At the ML-r2SCAN+rVV10 level, PbSn7Te8 (space group R3m) (remark: without LO-TO splitting) shows an ω_max(Γ) of 130 cm-1.
According to ML-r2SCAN+rVV10 with HSE06 band edges, a film of Re(0001) on BaSO4(001) (baryte type) has an electron injection barrier of 3.84 eV.
At the ML-r²SCAN level, K on ZnTe(110) shows an interfacial energy γ of -2.05 J m⁻².
At the ML-r2SCAN+rVV10 level, the (012) face of orthorhombic MgGeAsP (space group I212121, no. 24) shows a surface energy of 0.89 J m⁻².
According to ML-r2SCAN+U, the (101) face of orthorhombic GaEuO3 (space group Pnma, no. 62) has a surface energy of 1.37 J m⁻².
According to ML-r2SCAN+rVV10, CsK3Ta4Br24 (space group P-42m) (remark: without LO-TO splitting) has an ω_max(Γ) of 252 cm-1.
At the ML-r²SCAN level, monoclinic HfSb2O7 (space group C2/c, no. 15) shows a formation energy per atom of -2.12 eV atom⁻¹.
At the ML-HSE level, orthorhombic BaBr2·H2O (space group Pnma, no. 62) shows a predicted band gap of 5.71 eV.
According to ML-r²SCAN, tetragonal Co5Sc6 (space group I4/mmm, no. 139) has a shear modulus of 56 GPa.
According to ML-HSE06+SOC, the junction between ZnTe0.5625Se0.4375 and Cd0.9375Hg0.0625Se on GaSb(001) (remark: this method failed a lab check) has a conduction-band offset (second layer minus the first layer) of -0.98 eV.
At the ML-GGA-PBEsol level, tetragonal In3Ag4MgBa2 (space group P-4m2, no. 115) shows a shear modulus of 11.5 GPa.
According to ML-r²SCAN, a largely disordered ScV/amorphous Al2O3 stack (remark: a learned potential made the glass) has an unrelaxed work of adhesion of 4.48 J m⁻².
According to ML-r2SCAN+rVV10, triclinic Mg2YCa2LiTe6 (space group P1, no. 1) has a formation energy per atom of -1.46 eV atom⁻¹.
According to ML-HSE, the (10-1) face of monoclinic ScAgCa2Se4 (space group P2/m, no. 10) (from the bulk band edges) has an ionization potential (IP) of 4.82 eV.
According to ML-r2SCAN+U, Ra2TaMoO6 (space group Fm-3m) has a bulk elastic modulus of 169 GPa.
According to ML-r²SCAN, tetragonal Cu5Ni4Ti (space group P4/mmm, no. 123) has a plasma frequency of 4.00 eV.
At the ML-r2SCAN+rVV10 level, Zn3SSe2 (space group P1) shows a shear modulus of 31.7 GPa.
According to ML-r²SCAN, a NiAu/amorphous HfO2 stack (remark: a learned potential made the glass; this method failed a lab check) has an EWF of 4.62 eV.
According to ML-r2SCAN+rVV10, Dy2O2Te(103) with a Hf2S(0001) overlayer (remark: this method failed a lab check) has a W_sep of 2.11 J m⁻².
At the ML model of a dielectric-dependent hybrid+SOC level, the junction between β-Lu1.75Sc0.25O3 and β-Al0.5In0.25Ga1.25O3 on β-Ga2O3(010) (remark: this method failed a lab check) shows a conduction-band offset (second layer minus the first layer) of -1.57 eV.
According to ML-r2SCAN+U, CaLaVO4 (space group P3) has a predicted band gap of 1.17 eV.
At the ML-r²SCAN level, a-Y0.62Zr0.38O1.69 (remark: a learned potential made the glass) shows an ε_s of 20.6.
According to ML-r²SCAN, Cd2SeTe(001) covered by WNi4 has an interfacial energy γ of 1.11 J m⁻².
According to ML-RPBE, the (011) face of orthorhombic MoW2Ti3B4 (space group Amm2, no. 38) has a hydrogen adsorption energy calculated with the RPBE functional of -1.04 eV.
According to ML-r2SCAN+rVV10 with HSE06 band edges, single-layer phosphorene supported on RuAl(110) (remark: this method failed a lab check) has an electron injection barrier of 0.43 eV.
According to ML-r²SCAN, the (100) face of cubic Pd2Y (space group Fd-3m, no. 227) has a surface energy of 1.39 J m⁻².
At the ML-r2SCAN+rVV10 level, a-In0.49Sn0.44Ga0.07O1.72 (remark: a learned potential made the glass) shows a formation energy per atom of -1.78 eV atom⁻¹.
According to ML-r²SCAN, monoclinic PtGe11O24 (space group C2/c, no. 15) has an effective mass of holes of 2.90 mₑ.
According to ML-RPBE, the (111) face of cubic Fe (space group Fm-3m, no. 225) has a hydrogen adsorption energy calculated with the RPBE functional of -0.60 eV.
At the ML-r2SCAN with HSE06 band edges level, O(i) in cubic SnSr6O8 (space group Fm-3m, no. 225) (remark: further charges may be stable) shows a (+1/0) charge transition level above the VBM of 0.86 eV.
At the ML-r²SCAN level, Co2Si on Si(111) shows an interfacial energy γ of 0.48 J m⁻².
At the ML-r²SCAN level, orthorhombic Ac6BO6N3 (space group Cmc21, no. 36) (temperature: 300) shows a directionally averaged lattice thermal conductivity κ_l at 300 K for a monoisotopic composition (Peierls–Boltzmann equation, r2SCAN) of 1.88 W m-1 K-1.